Estimates for ideal, clean interfaces

At the surrogate r2SCAN+rVV10 level, a film of tetragonal Mo$_5$Si$_3$ (101) on orthorhombic CrSBr (001) (remark: this method failed a lab check: work of separation) shows a work per unit area to separate the interface into two free surfaces of 0.7 J m⁻².

According to surrogate r2SCAN+rVV10, a film of tetragonal Ba$_2$Nb$_5$O$_9$ (001) on hexagonal MoN (10$\bar{1}$0) has a work per unit area to separate the interface into two free surfaces of 2.1 J m⁻².

According to surrogate r2SCAN+rVV10, a film of cubic ZrB$_{12}$ (111) on orthorhombic GdAlO$_3$ (110) (remark: this method failed a lab check: work of separation) has a work per unit area to separate the interface into two free surfaces of 2.1 J m⁻².

At the surrogate r2SCAN+rVV10 level, a film of tetragonal La$_2$Pd$_2$O$_5$ (100) on monoclinic ScAl$_3$N$_4$ (010) [wurtzite (11-20)] shows a work per unit area to separate the interface into two free surfaces of 1.3 J m⁻².

At the surrogate r2SCAN+rVV10 level, a film of hexagonal Nb$_2$GaC (10$\bar{1}$0) on cubic ZnSe (110) (remark: this method failed a lab check: work of separation) shows a work per unit area to separate the interface into two free surfaces of 0.9 J m⁻².

According to surrogate r2SCAN+rVV10, a film of hexagonal YB$_2$ (11$\bar{2}$0) on hexagonal CuScO$_2$ (10$\bar{1}$0) (remark: this method failed a lab check: work of separation) has a work per unit area to separate the interface into two free surfaces of 1.3 J m⁻².

At the surrogate r2SCAN+rVV10 level, a film of hexagonal Ta$_4$AlC$_3$ (0001) on CsCl-type LiTl (111) shows a work per unit area to separate the interface into two free surfaces of 2.4 J m⁻².

According to surrogate r2SCAN+rVV10, a film of orthorhombic SrSn (010) on L12 NbIr$_3$ (100) has a work per unit area to separate the interface into two free surfaces of 2.7 J m⁻².